ML-r²SCAN predicts that La16Zn32In7Ag24Sn in P-4m2 (remark: probably metallic, and in good metals electrons carry most of the heat) has a minimum lattice thermal conductivity of 0.53 W/(m K).

ML-r²SCAN gives HfNi6Te in P4/mmm (remark: probably metallic, and in good metals electrons carry most of the heat) a minimum lattice thermal conductivity of 1.0 W/(m K).

ML-r2SCAN+rVV10 predicts that MoTeSe4 in P2/m (remark: probably metallic, and in good metals electrons carry most of the heat) has a minimum lattice thermal conductivity of 0.46 W/(m K).

ML-r²SCAN predicts that Mg2Pt2In in C2/c (remark: probably metallic, and in good metals electrons carry most of the heat) has a minimum lattice thermal conductivity of 0.62 W/(m K).

ML-r²SCAN gives NbAsS in Immm (remark: probably metallic, and in good metals electrons carry most of the heat) a minimum lattice thermal conductivity of 1.1 W/(m K).

ML-r²SCAN gives ScPt6Ca in Fm-3m (remark: probably metallic, and in good metals electrons carry most of the heat) a minimum lattice thermal conductivity of 0.76 W/(m K).

ML-r2SCAN+rVV10 gives C12H12SrO6 in C2221 a minimum lattice thermal conductivity of 1.0 W/(m K).

ML-r²SCAN gives NbMoB3 in Cmcm (remark: probably metallic, and in good metals electrons carry most of the heat) a minimum lattice thermal conductivity of 2.4 W/(m K).

ML-r²SCAN predicts that Ta2NiSe7 in C2/m (remark: probably metallic, and in good metals electrons carry most of the heat) has a minimum lattice thermal conductivity of 0.46 W/(m K).

ML-r²SCAN predicts that NiY2SnC in P4/mmm (remark: probably metallic, and in good metals electrons carry most of the heat) has a minimum lattice thermal conductivity of 0.9 W/(m K).

ML-r²SCAN predicts that Zr3PtZn2 in P4/mmm (remark: probably metallic, and in good metals electrons carry most of the heat) has a minimum lattice thermal conductivity of 0.67 W/(m K).

ML-r²SCAN predicts that Hf2ZnAl3 in R-3m (remark: probably metallic, and in good metals electrons carry most of the heat) has a minimum lattice thermal conductivity of 1.1 W/(m K).